Estimated by a model fitted to DFT

Task: estimate the ML-predicted HSE06 result for a Si_Sb substitution beside a Re_Ga substitution in zinc-blende GaSb (remark: shallow levels aren't counted).
Answer: ε(0/-1) above the valence band maximum 0.54 eV

Q: What does ML-predicted HSE06 give for interstitial Cu as a nearest neighbour of the O monovacancy in alpha-quartz SiO2 (P3221)?
A: The binding energy (positive if they attract) (v_O(0) + Cu_i(-1) → v_O–Cu_i(-1)) is 0.89 eV.

Q: What does ML-estimated HSE06 give for the Bi_Si-Si_i complex in 3C-SiC (F-43m)?
A: The binding energy (positive if they attract) (between neutral defects) is 0.03 eV.

Q: What does ML-HSE06 give for the O-on-Ge substitution and one Cu atom in place of a host Ge atom on neighbouring sites in quartz-type GeO2?
A: The charge-neutral pair binding energy is 2.31 eV.

Q: What does ML-HSE06 give for the Mn_In-F_i pair in bixbyite In2O3?
A: The energy lowering upon pairing, Mn_In(+1) + F_i(0) → Mn_In–F_i(+1) is 0.58 eV.

Task: estimate the ML-HSE06 result for the interstitial F atom carrying total charge -1 in TiO2 (rutile).
Answer: migration barrier 0.44 eV

Q: What does ML-estimated r2SCAN give for interstitial As carrying total charge -1 in zircon, ZrSiO4?
A: The energy barrier for diffusion (excluding formation) is 0.65 eV.

Q: What does estimated HSE06 give for Li replacing a Ga atom next to Si in place of one Ga atom in zinc-blende GaAs (F-43m) (remark: shallow levels aren't counted)?
A: The 0/-1 thermodynamic level below the CBM is 1.29 eV.

Q: What does ML-r2SCAN give for interstitially diffusing W carrying total charge 0 in silicon?
A: The diffusion barrier is 2.12 eV.

Task: estimate the surrogate HSE06 result for a complex of Ga substituting for C and a H atom at an interstitial site in C (Fd-3m).
Answer: binding energy (positive if they attract) (between neutral defects) 3.13 eV

Task: estimate the ML-predicted HSE06 result for a nearest-neighbor pair of Sn on the In site and Al in place of one In atom in CuAu-I ordered InGaAs2 (P-4m2) (an ordered alloy).
Answer: association energy for Al_In(0) + Sn_In(+1) → Al_In–Sn_In(+1) -0.05 eV

Task: estimate the estimated HSE06 result for the Ag_Zn-Fe_i pair in wurtzite ZnO.
Answer: binding energy with pair and constituents neutral 2.36 eV

Task: estimate the ML-HSE06 result for W on the Ga sublattice next to substitutional Cl on the N site in wurtzite GaN (P63mc) (remark: shallow levels aren't counted).
Answer: +1/0 charge-state transition energy above the VBM 2.92 eV

Q: What does ML-estimated HSE06 give for a complex of Ti at a B site and Y in place of one B atom in h-BN (P63/mmc) (remark: shallow levels aren't counted)?
A: The position of the +1/0 level above the VBM is 2.95 eV.

Q: What does ML-estimated r2SCAN give for S_i, q = 0 in GaP (F-43m) (zinc-blende)?
A: The migration barrier is 1.01 eV.

Task: estimate the estimated HSE06 result for a Na_Ga substitution paired with interstitial Co in crystalline InGaZnO4, with Ga and Zn ordered in rows.
Answer: equilibrium binding energy at mid-gap 2.1 eV